Estimates for ideal, clean interfaces

- tetragonal CaHBr (001) on a cubic SrTiO₃ (110) substrate: ML-predicted r²SCAN+rVV10 ideal work of separation (W_sep) 0.33 J/m2
- monoclinic Pd₇Se₂ (001) on a trigonal MgBr₂ (0001) substrate: ML-predicted r²SCAN+rVV10 (remark: this method failed a lab check: work of separation) ideal work of separation (W_sep) 0.32 J/m2
- orthorhombic IrSi (010) on a cubic ZrO₂ (111) substrate: ML-predicted r²SCAN+rVV10 (remark: this method failed a lab check: work of separation) ideal work of separation (W_sep) 1.71 J/m2
- TiO₂ (110) (P4₂/mnm) on a tetragonal K₂PdCl₄ (100) substrate: ML-predicted r²SCAN+rVV10 ideal work of separation (W_sep) 0.22 J/m2
- trigonal BaMg₂Sb₂ (10-11) on a trigonal Si₃N₄ (10-10) substrate: ML-predicted r²SCAN+rVV10 ideal work of separation (W_sep) 1.69 J/m2
- orthorhombic BaAg₂ (112) on a cubic TbTe (100) substrate: ML-predicted r²SCAN+rVV10 ideal work of separation (W_sep) 0.97 J/m2
- TiSi₂ (001) (Cmcm) on a trigonal BaMg₂P₂ (10-11) substrate: ML-predicted r²SCAN+rVV10 (remark: this method failed a lab check: work of separation) ideal work of separation (W_sep) 1.04 J/m2
- orthorhombic LaRh (111) on a TiSi₂ (010) (Cmcm) substrate: ML-predicted r²SCAN+rVV10 ideal work of separation (W_sep) 2.98 J/m2
- P6222 NbGe2(10-10) on P3121 GeO2(10-11): ML-predicted r²SCAN+rVV10 (remark: this method failed a lab check: work of separation) ideal work of separation (W_sep) 2.41 J/m2
- orthorhombic Ti₉Se₂ (010) on a monoclinic ZrO₂ (11-1) substrate: ML-predicted r²SCAN+rVV10 (remark: this method failed a lab check: work of separation) ideal work of separation (W_sep) 2.12 J/m2
- rhombohedral Ni₃Se₂ (01-12) on an orthorhombic RbO (001) substrate: ML-predicted r²SCAN+rVV10 (remark: this method failed a lab check: work of separation) ideal work of separation (W_sep) 0.62 J/m2
- CrB-type VB (101) with a Ca (111) overlayer: ML-predicted r²SCAN+rVV10 (remark: this method has passed no lab check, and failed one on pairs that react) separation work 2.39 J/m2
- orthorhombic Pd₃Te₂ (010) on a cubic ZrW₂ (111) substrate: ML-predicted r²SCAN+rVV10 ideal work of separation (W_sep) 3.71 J/m2
- tetragonal CuAu (101) on a tetragonal In (001) substrate: ML-predicted r²SCAN+rVV10 ideal work of separation (W_sep) 1.84 J/m2
- orthorhombic NiGe (011) on a hexagonal ThIr₅ (10-10) substrate: ML-predicted r²SCAN+rVV10 ideal work of separation (W_sep) 3.8 J/m2
- cubic NdCd (110) on a cubic ScPdSb (110) substrate: ML-predicted r²SCAN+rVV10 (remark: this method failed a lab check: work of separation) ideal work of separation (W_sep) 1.98 J/m2